Calculated results with some random noise added

At the approximate hybrid DFT (HSE06) level, a pair made of a substitutional chlorine impurity at the oxygen site and a substitutional yttrium impurity at the aluminum site (Cl_O–Y_Al) in α-aluminium oxide (R3̄c) shows a binding energy (positive if they attract) (between neutral defects) of 0.6 eV. At the approximate hybrid DFT (HSE06) level, C on N's site next to Zr on Al's site in wurtzite AlN (P63mc) shows a binding energy (positive if they attract) (C_N(-1) + Zr_Al(+1) → C_N–Zr_Al(0)) of 1.2 eV. According to approximate hybrid DFT (HSE06), a pair made of a substitutional strontium impurity at the hafnium site and copper at an interstitial site (Sr_Hf–Cuᵢ) in monoclinic hafnium dioxide (remark: the host may rearrange around Sr_Hf(0)) has a binding energy (positive if they attract) (Sr_Hf(0) + Cu_i(+2) → Sr_Hf–Cu_i(+2)) of 0.25 eV. According to approximate hybrid DFT (HSE06), a pair made of a substitutional nitrogen impurity at the oxygen site and hydrogen at an interstitial site (N_O–Hᵢ) in rutile stannic oxide has a binding energy (positive if they attract) (N_O(+1) + H_i(+1) → N_O–H_i(+2)) of 0.24 eV. At the approximate hybrid DFT (HSE06) level, a pair made of a substitutional titanium impurity at the hafnium site and hydrogen at an interstitial site (Ti_Hf–Hᵢ) in monoclinic hafnium zirconate (Pc) (ordered alloy structure) shows a binding energy (positive if they attract) (Ti_Hf(0) + H_i(+1) → Ti_Hf–H_i(+1)) of 0.31 eV. At the approximate hybrid DFT (HSE06) level, a pair made of a substitutional iron impurity at the gallium site and a substitutional germanium impurity at the gallium site (Fe_Ga–Ge_Ga) in alpha-gallium(III) nitride shows a binding energy (positive if they attract) (Fe_Ga(0) + Ge_Ga(+1) → Fe_Ga–Ge_Ga(+1)) of 0.04 eV. At the approximate hybrid DFT (HSE06) level, Be on Ga's site next to N on O's site in beta-Ga2O3 (C2/m) (remark: Be_Ga–N_O(+4) has rearranged away from the named sites; Be_Ga–N_O(+4) may not be converged; the host may rearrange around Be_Ga–N_O(+4)) shows a binding energy (positive if they attract) (Be_Ga(0) + N_O(+4) → Be_Ga–N_O(+4)) of 2.45 eV. According to approximate hybrid DFT (HSE06), a pair made of a substitutional fluorine impurity at the carbon site and antisite silicon on the carbon sublattice (F_C–Si_C) in 4H-carborundum has a binding energy (positive if they attract) (F_C(0) + Si_C(0) → F_C–Si_C(0)) of 1.53 eV. According to approximate hybrid DFT (HSE06), a pair made of an oxygen monovacancy and an oxygen monovacancy (V_O–V_O) in tetragonal zirconium orthosilicate (I4₁/amd) has a binding energy (positive if they attract) (between neutral defects) of 0.5 eV. According to approximate hybrid DFT (HSE06), a pair made of a substitutional carbon impurity at the oxygen site and a substitutional tungsten impurity at the indium site (C_O–W_In) in c-indium sesquioxide (remark: C_O–W_In(+5) has rearranged away from the named sites; the host may rearrange around C_O–W_In(+5); C_O–W_In(+5) may not be converged; a level of C_O–W_In may be missing) has a binding energy (positive if they attract) (C_O(+2) + W_In(+3) → C_O–W_In(+5)) of -1.37 eV. At the approximate hybrid DFT (HSE06) level, a pair made of a substitutional sulfur impurity at the nitrogen site and a substitutional silicon impurity at the boron site (S_N–Si_B) in c-boron nitride shows a binding energy (positive if they attract) (S_N(+1) + Si_B(-1) → S_N–Si_B(0)) of 0.23 eV. According to approximate hybrid DFT (HSE06), a pair made of substitutional nitrogen and fluorine at an interstitial site (N_Si–Fᵢ) in diamond cubic elemental silicon (Fd3̄m) has a binding energy (positive if they attract) (N_Si(-1) + F_i(+1) → N_Si–F_i(0)) of 2.5 eV. According to approximate hybrid DFT (HSE06), a pair made of a substitutional sodium impurity at the tin site and a substitutional yttrium impurity at the tin site (Na_Sn–Y_Sn) in alpha-stannous oxide has a binding energy (positive if they attract) (Na_Sn(-1) + Y_Sn(+1) → Na_Sn–Y_Sn(0)) of 0.5 eV. At the approximate hybrid DFT (HSE06) level, a pair made of a substitutional chlorine impurity at the sulfur site and a substitutional chlorine impurity at the sulfur site (Cl_S–Cl_S) in zinc-blende ZnS (F4̄3m) (remark: the host may rearrange around Cl_S–Cl_S(0)) shows a binding energy (positive if they attract) (Fermi level at the conduction band's bottom) of 0.97 eV. According to approximate hybrid DFT (HSE06), a pair made of substitutional oxygen and a monovacancy (O_C–V_C) in cubic diamond (carbon) has a binding energy (positive if they attract) (O_C(+1) + v_C(0) → O_C–v_C(+1)) of 5.55 eV. According to approximate hybrid DFT (HSE06), B on Si's site next to P on Si's site in β-Si3N4 (P63/m) has a binding energy (positive if they attract) (B_Si(0) + P_Si(+1) → B_Si–P_Si(+1)) of -0.02 eV.